Read every value below as a machine-learned estimate of what the stated method would give, not as a calculation or measurement. Some random noise has been added.

The value we adopt for the ML-HSE E_b (neutral pair from neutral constituents, isolated defects minus complex) of Sᵢ–Ru(Si) in Si is about 1.66 eV.
For a system consisting of an yttrium-for-gallium substitution neighboring the sulfur interstitial (Y_Ga–S_i) in alpha-GaN, the ML-HSE binding energy (positive if they attract) (between neutral defects) is 0.81 eV.
ML-HSE puts the binding energy of the complex (isolated defects minus complex) for neutral defects for interstitial Cu next to interstitial Ni in diamond-cubic Ge (Fd-3m) at 0.25 eV.
Note on one H atom in an interstitial position at the interface that SiGe(001) forms with NiSb (NiAs type) (remark: an idealized interface): segregation energy per atom (most stable interface position minus a position inside the semiconductor) with ML-r²SCAN is -1.9 eV.
If you need the best-site segregation energy for an interstitial Al atom placed at the NbAu2-on-Si(001) interface (remark: an idealized interface), ML-r²SCAN gives about -2.7 eV.
Our ML-HSE estimate of the total binding energy (neutral cluster relative to all its separate neutral parts, positive if bound) for a monovacancy with one Ga and two Sb substituted in its first shell in Ge is 3.41 eV.
The short answer is that the ML-r²SCAN energy of segregation (dopant at the optimal interface site minus dopant in the semiconductor) for one Zn atom in an interstitial position at the buried interface of La5Si3-covered Ge(001) (remark: an idealized interface) is -2.4 eV.
